Learned estimates of DFT results for materials that may not exist (not first-principles results)

Q: What does ML-r2SCAN+rVV10 give for amorphous Ga₀.₈₁Sn₀.₁₂Ge₀.₀₇O₁.₅₉₅ (remark: a learned potential made the glass)?
A: The Young's modulus is 120 GPa.

Q: What does ML-r2SCAN+rVV10 give for amorphous Si₀.₄₅Ge₀.₂₉Al₀.₁₃Zr₀.₁₃O₁.₉₃₅ (remark: a learned potential made the glass)?
A: The Young's modulus is 64 GPa.

Task: estimate the ML-r2SCAN+rVV10 result for amorphous As₁₂Lu₃₀Te₅₈ (remark: a learned potential made the glass).
Answer: Young's modulus 33.0 GPa

Q: What does ML-r2SCAN+rVV10 give for amorphous Ge₃₃Li₁₁S₅₆ (remark: a learned potential made the glass)?
A: The Young's modulus is 27.4 GPa.

Task: estimate the ML-r2SCAN+rVV10 result for amorphous Si₀.₇₆Zr₀.₁₅Ge₀.₀₉O₂ (remark: a learned potential made the glass).
Answer: Young's modulus 64 GPa

Q: What does ML-r2SCAN+rVV10 give for amorphous As₃₂Sb₁₈Te₄₂W₈ (remark: a learned potential made the glass)?
A: The Young's modulus is 24.6 GPa.

Q: What does ML-r2SCAN+rVV10 give for amorphous B43Ni53H4 at 2.595 g/cm³ (remark: a learned potential made the glass)?
A: The Young's modulus is 254 GPa.

Q: What does ML-r2SCAN+rVV10 give for amorphous Ti46Nb36Si18 oxide (remark: a learned potential made the glass)?
A: The Young's modulus is 85 GPa.

Task: estimate the ML-r2SCAN+rVV10 result for amorphous Ga₀.₆₄Al₀.₃₆O₁.₅ (remark: a learned potential made the glass).
Answer: Young's modulus 129 GPa

Task: estimate the ML-r2SCAN+rVV10 result for amorphous Mo55Hf38S7 oxide (remark: a learned potential made the glass).
Answer: Young's modulus 59 GPa

Task: estimate the ML-r2SCAN+rVV10 result for amorphous Si74H26 at 2.253 g/cm³ (remark: a learned potential made the glass).
Answer: Young's modulus 96 GPa

Task: estimate the ML-r2SCAN+rVV10 result for amorphous Si₀.₅₂Y₀.₂₈B₀.₂OxNy (N/(N+O) = 0.46) (remark: a learned potential made the glass).
Answer: Young's modulus 118 GPa

Task: estimate the ML-r2SCAN+rVV10 result for amorphous Pb₀.₇₈Zr₀.₂₂OxNy (N/(N+O) = 0.12) (remark: a learned potential made the glass).
Answer: Young's modulus 38.0 GPa

Task: estimate the ML-DFT (r2SCAN) result for amorphous Al₂₅Ca₅₇W₁₈ (remark: a learned potential made the glass; the modulus is about 15% above a fully relaxed glass's).
Answer: Young's modulus 30.2 GPa

Q: What does ML-r2SCAN+rVV10 give for amorphous Al₀.₆₃Hf₀.₂₉Si₀.₀₈OxNy (N/(N+O) = 0.73) (remark: a learned potential made the glass)?
A: The Young's modulus is 192 GPa.

Task: estimate the ML-r2SCAN+rVV10 result for amorphous Al₀.₈₆Te₀.₀₉Ti₀.₀₅O₁.₅₇ (remark: a learned potential made the glass).
Answer: Young's modulus 146 GPa